Ba4In2ON4 in Cmce was studied in ML-HSE06 hybrid DFT, where its optical anisotropy Δn equals 0.099.

tetragonal Mg2 O8 Ru1 Ti1 Zn2 in P4₂/mbc was studied in ML-r2SCAN0, of the electrons alone, at long wavelengths, where its optical anisotropy Δn equals 0.063.

K4RbTa5O15 in Pm was studied in ML-r2SCANh, of the electrons alone, at long wavelengths, where its optical anisotropy Δn equals 0.067.

tetragonal La2 O8 Ti2 Zn1 in P4̄m2 was studied in ML-r2SCAN meta-GGA, where its optical anisotropy Δn equals 0.041.

Within ML-r2SCAN+U and HSE06, triclinic Au1 F6 Sr1 in P1̄ is found to have an optical anisotropy Δn of 0.223.

monoclinic Li1 Nd1 O2 in P2₁/c was studied in ML-HSE06 hybrid DFT, where its optical anisotropy Δn equals 0.045.

tetragonal Ag2 Ca1 Ge1 Te4 in I4̄2m was studied in ML-r2SCAN meta-GGA, where its optical anisotropy Δn equals 0.058.

orthorhombic Ge1 Mo1 O5 in Pnma was studied in ML-HSE06 hybrid DFT, where its optical anisotropy Δn equals 0.129.